Formula & Space group & Functional & Predicted energy gap [eV] \\
\hline
Sc6Fe2Pb & Immm, orthorhombic & ML-r2SCAN & 0.00 \\